ML estimates for possibly hypothetical materials

ML-r²SCAN+rVV10 gives amorphous Hf49Ta40Al11 oxide (remark: a learned potential made the glass) a mass density of 8.23 g/cc. ML-r²SCAN+rVV10 gives amorphous As39Sn38Al23 oxide (remark: a learned potential made the glass) a mass density of 4.97 g/cc. ML-r²SCAN+rVV10 gives amorphous hafnium germanium oxide (Ge/(Hf+Ge) = 0.47) (remark: a learned potential made the glass) a mass density of 6.86 g/cc. ML-r²SCAN+rVV10 gives amorphous Ta0.74Hf0.16La0.1Ox (remark: a learned potential made the glass) a mass density of 7.76 g/cc. ML-r2SCAN predicts that amorphous Si54W46 (remark: a learned potential made the glass) has a mass density of 11.39 g/cc. ML-r²SCAN+rVV10 predicts that amorphous Sn–Ge–Se–S (17 at.% Sn, 53 at.% Ge, 10 at.% Se and 20 at.% S) (remark: a learned potential made the glass) has a mass density of 4.95 g/cc. ML-r²SCAN+rVV10 predicts that amorphous Zr0.53Pb0.26Al0.21Ox (remark: a learned potential made the glass) has a mass density of 5.90 g/cc. ML-r2SCAN predicts that amorphous Ni47Ta39B14 (remark: a learned potential made the glass) has a mass density of 12.96 g/cc. ML-r²SCAN+rVV10 predicts that amorphous Si–Se (7 at.% Si and 93 at.% Se) (remark: a learned potential made the glass) has a mass density of 4.02 g/cc. ML-r²SCAN+rVV10 predicts that amorphous Ti0.69Nb0.31Ox (remark: a learned potential made the glass) has a mass density of 4.16 g/cc. ML-r²SCAN+rVV10 gives amorphous Ba–Ge–Te–Se (7 at.% Ba, 10 at.% Ge, 10 at.% Te and 73 at.% Se) (remark: a learned potential made the glass) a mass density of 4.61 g/cc. ML-r²SCAN+rVV10 predicts that amorphous Bi0.57Nb0.21Ti0.19Ge0.03Ox (remark: a learned potential made the glass) has a mass density of 6.98 g/cc.